Output of a DFT surrogate (not simulated directly).

We ran ML-DFT (r2SCAN) on the Pt-Cu-In compound Pt2Cu7In3 (space group P2/m, No. 10) and found that its intrinsic resistivity at 300 K is 9.9 μΩ·cm.
When BaMg2Sb2(10-11) (P-3m1)/HfSe2(0001) (P-3m1) is calculated with ML-r²SCAN+rVV10 (remark: this method failed a lab check), the work per unit area to separate the interface into two free surfaces is 0.42 J m⁻².
We ran ML-hybrid DFT (HSE06) on Al2PbC (space group P63/mmc) and found that its estimated band gap is 0.00 eV.
We ran ML-DFT (r2SCAN) on the Sc-Ir-Zn compound Sc8IrZn2 (space group C2/m, No. 12) and found that its unscreened plasma frequency is 1.55 eV.
When Ba2SrMn2TcP4 (space group P2_1/m, No. 11) is calculated with ML-DFT (r2SCAN) (remark: without LO-TO splitting), the maximum zone-center phonon frequency (no LO-TO splitting) is 377 cm⁻¹.
When a SmCdPO(0001) slab (space group R-3m, No. 166) is calculated with ML-DFT (r2SCAN) (remark: 4f levels left out), the valence band maximum below the vacuum level is 4.05 eV.
When FeHCl2O7 (space group P2_1/c, No. 14) is calculated with ML-r²SCAN+U, the effective mass of a hole (m*_h) is 9.9 mₑ.
We ran ML-DFT (r2SCAN) on a-Ti-Si-Hf-O-N (cation ratio Ti:Si:Hf = 46:32:22, N/(N+O) = 0.11) (remark: a learned potential made the glass) and found that its static relative permittivity is 15.6.